Machine-learning estimates, not calculations

Crystal & Symmetry & Case & Method & Remark & Result \\
\hline
diamond cubic Si & Fd-3m & Zn on Si's site next to interstitial Na & ML-estimated HSE06 hybrid DFT & - & binding energy (positive if they attract) (Fermi level at mid-gap) 1.07 eV \\
zinc oxide (ZnO) & - & ($\mathrm{Ca_{Zn}}$–$\mathrm{As_{Zn}}$) defect complex & estimated HSE06 hybrid DFT & - & binding energy (positive if they attract) (Fermi level at mid-gap) 0.2 eV \\
monoclinic hafnium oxide & P2$_1$/c & ($\mathrm{Va_{Hf}}$–$\mathrm{Al_{Hf}}$) defect complex & ML-HSE06 hybrid DFT & shallow levels aren't counted & transition level above valence band (-3/-5) 2.46 eV \\
Ga2O3 & C2/m & Ni migration by the interstitial mechanism, β-phase, charge +3 & surrogate HSE06 hybrid DFT & - & migration barrier 0.55 eV \\
gallium arsenide (GaAs) & - & ($\mathrm{Ti_{Ga}}$–$\mathrm{C_{As}}$) defect complex & estimated HSE06 hybrid DFT & shallow levels aren't counted & transition level below conduction band (0/-1) 0.37 eV \\
rutile titanium dioxide & P4$_2$/mnm & ($\mathrm{Hf_{Ti}}$–$\mathrm{Ba_{Ti}}$) defect complex & ML-estimated HSE06 hybrid DFT & - & binding energy (positive if they attract) (Fermi level at mid-gap) -0.09 eV \\
alpha-beryllium oxide & - & ($\mathrm{F_{O}}$–$\mathrm{C_{O}}$) defect complex & ML-HSE06 hybrid DFT & shallow levels aren't counted & transition level above valence band (0/-1) 3.98 eV \\
aluminum arsenide (AlAs) & - & aluminum-vacancy-assisted migration of aluminum-site carbon, charge state -2 & estimated HSE06 hybrid DFT & - & migration barrier 2.85 eV \\